# Output of a DFT surrogate for real and hypothetical materials (not first-principles results)

When a marcasite-type CuSe₂(101)/rhombohedral NaErS₂(0001) Schottky contact is calculated with ML-r2SCAN+rVV10 with HSE06 band edges (remark: this method failed a lab check; 4f levels left out), the Schottky barrier height for electrons is 3.01 eV.
We ran ML-r2SCAN+rVV10 with HSE06 band edges on Fm-3m Cu(111) on C2/c Y2GeO5(20-1) (remark: this method failed a lab check) and found that its Schottky barrier height for electrons is 2.03 eV.
We ran ML-r2SCAN+rVV10 with HSE06 band edges on an orthorhombic AuSn₄(001)/cuprite Cu₂O(111) Schottky contact (remark: this method failed a lab check) and found that its Schottky barrier height for electrons is 0.88 eV.
We ran ML-r2SCAN+rVV10 with HSE06 band edges on a cubic HfW₂(111)/anti-Ruddlesden-Popper Ca₄P₂O(001) Schottky contact (remark: this method failed a lab check) and found that its Schottky barrier height for electrons is 0.20 eV.
When Fd-3m LuRh2(110) on R-3m RbLuO2(10-14) is calculated with ML-r2SCAN+rVV10 with HSE06 band edges (remark: this method failed a lab check), the Schottky barrier height for electrons is 1.56 eV.
We ran ML-r2SCAN+rVV10 with HSE06 band edges on a cubic ScS(100)/tetragonal Ba₂PbO₄(001) Schottky contact (remark: this method failed a lab check) and found that its Schottky barrier height for electrons is -0.24 eV.
When P4/mbm YB4(100) on P21/c ZrO2(11-1) is calculated with ML-r2SCAN+rVV10 with HSE06 band edges (remark: this method failed a lab check), the Schottky barrier height for electrons is 1.05 eV.
We ran ML-r2SCAN+rVV10 with HSE06 band edges on an orthorhombic Mo₂C(010)/orthorhombic Si₂N₂O(010) Schottky contact (remark: this method failed a lab check) and found that its Schottky barrier height for electrons is 3.66 eV.
We ran ML-r2SCAN+rVV10 with HSE06 band edges on a trigonal PtSe₂(0001)/orthorhombic BaSi₂O₅(100) Schottky contact, fit 2 (remark: this method failed a lab check) and found that its Schottky barrier height for electrons is 5.05 eV.
We ran ML-r2SCAN+rVV10 with HSE06 band edges on P6322 Ni3N(10-11) on Pnma Na2S5(011), fit 2 (remark: this method failed a lab check) and found that its Schottky barrier height for electrons is 1.71 eV.
We ran ML-r2SCAN+rVV10 with HSE06 band edges on Fm-3m ThSe(100) on Pmc21 ScAlN2(110) [wurtzite (10-10)] (remark: this method failed a lab check) and found that its Schottky barrier height for electrons is 1.12 eV.
When Fm-3m Pt(111) on R-3m KErS2(0001), fit 2 is calculated with ML-r2SCAN+rVV10 with HSE06 band edges (remark: this method failed a lab check; 4f levels left out), the Schottky barrier height for electrons is 2.98 eV.